Compound & Functional & Hole barrier from NaBr into BaS₃ [eV] \\
\hline
Fm-3m NaBr(100) on P-421m BaS3(001) & ML-r²SCAN+rVV10 with HSE06 band edges & -0.49 \\